Machine-learning estimates, not calculations

crystal, theory, remark, ideal work of separation [J/m²]
tetragonal In(101)/orthorhombic TiGe2(001) stack, estimated r²SCAN+rVV10, -, 1.41
tetragonal ZrSiS(001)/hexagonal Nb3Se4(11-20) stack, estimated r²SCAN+rVV10, -, 0.47
Im-3m Fe(100) on P42/mmc PtS(101), estimated r²SCAN+rVV10, this method failed a lab check: work of separation, 2.52
tetragonal SrGa4(101)/cubic PaAs(100) stack, estimated r²SCAN+rVV10, -, 1.43
orthorhombic CaTi2O4(001)/cubic OsSi(100) stack, estimated r²SCAN+rVV10, this method failed a lab check: work of separation, 2.39
I41/a CaMoO4(101) on Pm-3m Ca3SnO(110), estimated r²SCAN+rVV10, -, 1.15
Fm-3m Ag(100) on Fm-3m ThP(100), estimated r²SCAN+rVV10, -, 1.67
cubic HfN(100)/cubic ThRh3(110) stack, estimated r²SCAN+rVV10, -, 3.67
cubic YAg(110)/orthorhombic Pt2Ge3(100) stack, estimated r²SCAN+rVV10, -, 2.93
orthorhombic CuSbS2(001)/cubic BeSe(111)A stack, estimated r²SCAN+rVV10, -, 0.63
Fd-3m YRh2(100) on Fm-3m NaCl(100), estimated r²SCAN+rVV10, this method failed a lab check: work of separation, 0.64
rhombohedral KErS2(0001)/monoclinic Zn3Mo2O9(001) stack, estimated r²SCAN+rVV10, -, 0.59